These calculated values have been blurred a little, so none is exact.

The approximate r2SCAN (Ansatz, on VASP's structure, k points: 4) result for the segregation energy relative to the bulk of Al for Si in plane 5 (site 1, with 1 Ge and 3 Si as neighbours) at a contact of amorphous Ti0.33(Si,Ge)0.67 on Si0.5Ge0.5, sample 4 is -0.04 eV.
Evaluating the grain boundary segregation energy per defect for a Σ = 7 (123) tungsten grain boundary with one oxygen solute atom on its most spacious substitutional site with approximate LDA (VASP, on a learned potential's structure) gives -3.35 eV.
If approximate r2SCAN+rVV10 with HSE06 band edges is used for CaSe(100) (Fm-3m) on a PbSe(100) (Fm-3m) substrate, the resulting band offset CBM(CaSe) − CBM(PbSe) is 1.25 eV.
The predicted metastable (+1/0) donor level below the conduction band for N on O's site next to interstitial H in cubic Y2O3 (Ia-3), using approximate HSE06, is 4.39 eV.
Approximate r2SCAN predicts the energy on the Ga site in the fifth atomic layer of GaN relative to the main interface site for Al- or Ga-site Be at the Al0.25Ga0.75N-on-GaN(0001) interface (impurity sheet density 2.85×10¹⁴ cm⁻²) to be 0.01 eV.
For a system consisting of an O monovacancy adjacent to a Sn atom occupying a Hf lattice site in monoclinic HfO2, the approximate HSE06 binding energy (energy cost of separating the pair) for neutral defects is about 1.8 eV.
Approximate HSE06 + SOC puts the band offset VBM(In0.875Al0.125As) − VBM(Al0.625Ga0.375Sb) for the In0.875Al0.125As–Al0.625Ga0.375Sb heterointerface, (001) orientation, at the in-plane lattice constant of GaSb at about -0.4 eV.
With exchange and correlation described by approximate r2SCAN, the (+1/0) donor level above the valence band for a Mg atom occupying a Ga lattice site adjacent to a Hf atom occupying a Ga lattice site in β-Ga2O3 is 0.01 eV.
Applied to the GaN–a-Si0.6Ge0.4O2 interface (remark: a learned potential made the glass), approximate r2SCAN with hybrid band edges gives the hole tunneling barrier as about 2.6 eV.
At the approximate r2SCAN with HSE06 band edges level, the n-SBH for PtTe2 on GaN(10-10) (remark: this method failed its lab check) is about 1.42 eV.
In the approximate HSE06 description of an Al monovacancy adjacent to a N atom occupying an O lattice site in rhombohedral LaAlO3 (R-3c, No. 167), the binding energy (energy cost of separating the pair) for neutral defects is about 4.64 eV.
The entry for a S atom occupying a C lattice site adjacent to a S atom occupying a C lattice site in 4H-SiC (P63mc, No. 186) (remark: S_C–S_C(+4) may not be converged) records the approximate HSE06 binding energy (energy cost of separating the pair) for S_C•• + S_C•• ⇌ (S_C–S_C)•••• as -1.69 eV.
For the Ru (10-11) grain boundary with S at interstitial site 2, approximate r2SCAN (VASP, on a learned potential's structure, cutoff ev: 450, mesh ang: 32, semicore: True) gives the grain boundary segregation energy per defect as about -1.35 eV.
For Al on Si's site next to interstitial H in alpha-quartz SiO2 (P3221) (remark: Al_Si–H_i(-2) is lower with its parts further apart), the binding energy (energy cost of separating the pair) for n-type limit, EF = Ec at the approximate HSE06 level of theory is about -1.03 eV.
The approximate r2SCAN data give the lowest calculated energy vs. the NN pair (charge 0, separation 3.69 Å) for B on Si's site next to F on O's site in Si2N2O (Cmc21) as 2.07 eV.
Result for the Ru (11-23) grain boundary with O at interstitial site 2, approximate r2SCAN level, grain boundary segregation energy per defect: -2.3 eV.
For a system consisting of N at an interstitial site adjacent to a substitutional C atom in c-Si, the approximate r2SCAN binding energy (energy cost of separating the pair) for C_Si× + N_i× ⇌ (C_Si–N_i)× is 0.41 eV.
The approximate HSE06 + SOC prediction for the band offset VBM(In0.3125Al0.625Ga0.0625P) − VBM(In0.5Ga0.5As0.25P0.75) of In0.3125Al0.625Ga0.0625P/In0.5Ga0.5As0.25P0.75 on GaAs(110) is -0.32 eV.
